Output of a DFT surrogate for known or invented materials

Q: What does ML-r²SCAN+rVV10 give for Bi<sub>2</sub>TlZr (#166)?
A: The absorption of a small sphere in water (700 to 1350 nm) is 4.18 μm²/μm³.

Q: What does ML-DFT (r2SCAN) give for PtGa<sub>2</sub>Fe<sub>2</sub> (#194)?
A: The largest atomic moment is 2.92 μB.

Q: What does ML-DFT (r2SCAN) give for Mn<sub>6</sub>HfSi<sub>4</sub> (#187)?
A: The cohesive energy with spin-orbit coupling is 4.43 eV/atom.

Q: What does ML-DFT (r2SCAN) give for Rh<sub>3</sub>Mo<sub>3</sub>Nb<sub>4</sub>Ti<sub>8</sub> (#216)?
A: The unscreened plasma energy of free electrons is 2.71 eV.

Q: What does ML-r²SCAN+rVV10 with HSE06 band edges give for P substituting for Se in indium monoselenide (#12) (defect formation energy minimized over growth conditions) (remark: further charges may be stable)?
A: The formation energy with Fermi level at valence band top (charge +2) is 1.42 eV.

Task: estimate the ML-r²SCAN + spin-orbit coupling result for LiAgSn2Cl6 (R3).
Answer: r2SCAN gap with the coupling 3.49 eV

Q: What does ML-r²SCAN+rVV10 shifted to the HSE06 gap give for SbF4 (I4/mmm)?
A: The birefringence at long wavelengths is 0.076.

Task: estimate the ML-r²SCAN+rVV10 result for Rh<sub>2</sub>Ba<sub>6</sub>AsF<sub>3</sub> (#12).
Answer: distance to the next valence band 0.148 eV